Mg6GaLa (P4/mmm)
functional: ML-r²SCAN
rms Fermi velocity: 5.81 ×10⁵ m/s

amorphous Al0.56Si0.24La0.2O1.62
functional: ML-r2SCAN with HSE06's shift
remark: a learned potential made the glass; this method failed a lab check
refractive index at 633 nm: 1.712

Mn4RbAs10 (R3m)
functional: ML-r²SCAN
elastic constant (C13): 19 GPa

Al6Fe6Ir (P-3)
functional: ML-r²SCAN
elastic constant (C13): 70 GPa

Co2Al4Zr5Hf2 (Pm)
functional: ML-r²SCAN
rms Fermi velocity: 2.11 ×10⁵ m/s

Ni9Ti2Ge (P4/mmm)
functional: ML-r²SCAN
permittivity at 633 nm (ε2): 37.6

CaLaAgSi3 (Fmmm)
functional: ML-r²SCAN
interband ε2 (3 eV): 14.5

La3PtCr (C2)
functional: ML-r²SCAN
Debye temperature: 153 K

Ga5Ni5Ce2 (Pmmm)
functional: ML-r²SCAN
reflectance (450 nm): 46.8 %

orthorhombic bismuth oxysulfide (021)/orthorhombic Ag2BaSnSe4(010) heterostructure, fit 2
functional: ML-r2SCAN+rVV10 with HSE06 band edges
conduction offset (film less substrate): -0.72 eV

Co3Al4Y8Te2 (P3m1)
functional: ML-r²SCAN
interband ε2 (1 eV): 27.2

Cr3GdSr2O7 (Pmmm)
functional: ML-r²SCAN
largest atomic moment: 7.0 μB